# Machine-learning estimates for real and hypothetical materials (not first-principles results)

compound & symmetry & case & functional & remark & result \\
\hline
SrCa2P2 & P-3m1 & S on P's site, in the growth that favours it most & ML-r2SCAN+rVV10 with HSE06 band edges & further charges may be stable & defect formation energy with EF halfway between the VBM and CBM -0.01 eV \\
Pb4ZrTi3O12 & I4mm & Bi on Pb's site, in the growth that favours it most & ML-r2SCAN with HSE06 band edges & further charges may be stable & defect formation energy with EF halfway between the VBM and CBM -0.19 eV \\
InO3Sc & Pnma, no. 62 & oxygen self-interstitial, in the growth regime where the defect forms most readily & ML-r2SCAN with HSE06 band edges & further charges may be stable & defect formation energy with EF halfway between the VBM and CBM 2.59 eV \\
O6SnTeZn & P42nm, no. 102 & gold at the zinc position, in the growth regime where the defect forms most readily & ML-r2SCAN with HSE06 band edges & further charges may be stable & defect formation energy with EF halfway between the VBM and CBM 1.16 eV \\
Ag2O4W & P-1, no. 2 & silver self-interstitial, in the growth regime where the defect forms most readily & ML-r2SCAN with HSE06 band edges & further charges may be stable & defect formation energy with EF halfway between the VBM and CBM 0.86 eV \\
Ge64Zn & R-3m, no. 166 & silver in an interstitial position & an ML model of the study of a defect (r2SCAN, against HSE06's band edges) & further charges may be stable & defect formation energy E_f (EF at midgap, most favorable chemical potentials) 1.97 eV \\
O7V2Zn2 & C2/c, no. 15 & cobalt at the vanadium position & an ML model of the study of a defect (r2SCAN, against HSE06's band edges) & further charges may be stable & defect formation energy E_f (EF at midgap, most favorable chemical potentials) 2.67 eV \\
AgNa3O2 & Ibam, no. 72 & nitrogen at the oxygen position, in the growth regime where the defect forms most readily & ML-r2SCAN with HSE06 band edges & further charges may be stable & defect formation energy with EF halfway between the VBM and CBM 4.03 eV \\
CsO8RbRe2 & R-3m, no. 166 & strontium at the rubidium position, in the growth regime where the defect forms most readily & ML-r2SCAN with HSE06 band edges & further charges may be stable & defect formation energy with EF halfway between the VBM and CBM -0.39 eV \\
InLaO3 & Pm, no. 6 & hydrogen in an interstitial position & an ML model of the study of a defect (r2SCAN, against HSE06's band edges) & further charges may be stable & defect formation energy E_f (EF at midgap, most favorable chemical potentials) 0.49 eV \\
Al2Mg6N9Sc3 & P-1, no. 2 & silicon at the nitrogen position & an ML model of the study of a defect (r2SCAN, against HSE06's band edges) & further charges may be stable & defect formation energy E_f (EF at midgap, most favorable chemical potentials) 4.26 eV \\
SrGeV2O8 & I-4m2 & P on Ge's site, in the growth that favours it most & ML-r2SCAN with HSE06 band edges & further charges may be stable & defect formation energy with EF halfway between the VBM and CBM -0.07 eV \\
Ba2BiS6Sb & R-3, no. 148 & vacancy on the sulfur sublattice, in the growth regime where the defect forms most readily & ML-r2SCAN with HSE06 band edges & further charges may be stable & defect formation energy with EF halfway between the VBM and CBM 0.42 eV \\
ScVO4 & I41/a & interstitial V, in the growth that favours it most & ML-r2SCAN with HSE06 band edges & further charges may be stable & defect formation energy with EF halfway between the VBM and CBM 0.18 eV \\
Bi5Cl4I4O8Y3 & Pmm2, no. 25 & gadolinium at the bismuth position & an ML model of the study of a defect (r2SCAN+rVV10, against HSE06's band edges, with one trapped carrier's self-interaction removed) & further charges may be stable & defect formation energy E_f (EF at midgap, most favorable chemical potentials) -0.02 eV \\
Li8O9Ta2 & P-1, no. 2 & titanium at the tantalum position, in the growth regime where the defect forms most readily & ML-r2SCAN with HSE06 band edges & further charges may be stable & defect formation energy with EF halfway between the VBM and CBM -0.11 eV \\
As8S9 & P2/c, no. 13 & silicon at the arsenic position & an ML model of the study of a defect (r2SCAN+rVV10, against HSE06's band edges) & further charges may be stable & defect formation energy E_f (EF at midgap, most favorable chemical potentials) 1.83 eV \\
SrF2 & Pa-3 & O on F's site & an ML model of the study of a defect (r2SCAN, against HSE06's band edges) & further charges may be stable & defect formation energy E_f (EF at midgap, most favorable chemical potentials) 1.31 eV \\
BaGeO3 & C2/c, no. 15 & barium self-interstitial, in the growth regime where the defect forms most readily & ML-r2SCAN with HSE06 band edges & further charges may be stable & defect formation energy with EF halfway between the VBM and CBM 0.95 eV \\
Co2Si3Te3 & R-3, no. 148 & vacancy on the cobalt sublattice, in the growth regime where the defect forms most readily & ML-r2SCAN with HSE06 band edges & further charges may be stable & defect formation energy with EF halfway between the VBM and CBM 2.35 eV \\
Ca2Si & Pnma, no. 62 & lithium at the calcium position, in the growth regime where the defect forms most readily & ML-r2SCAN with HSE06 band edges & further charges may be stable & defect formation energy with EF halfway between the VBM and CBM 0.36 eV \\
GeP2 & Pbam, no. 55 & carbon at the phosphorus position, in the growth regime where the defect forms most readily & ML-r2SCAN+rVV10 with HSE06 band edges & further charges may be stable & defect formation energy with EF halfway between the VBM and CBM 2.34 eV \\
AgInS2 & P-4m2, no. 115 & nitrogen at the sulfur position, in the growth regime where the defect forms most readily & ML-r2SCAN with HSE06 band edges & further charges may be stable & defect formation energy with EF halfway between the VBM and CBM 3.56 eV \\
ClI2K7O2 & I4/mmm, no. 139 & gallium at the chlorine position, in the growth regime where the defect forms most readily & ML-r2SCAN with HSE06 band edges & further charges may be stable & defect formation energy with EF halfway between the VBM and CBM 2.48 eV \\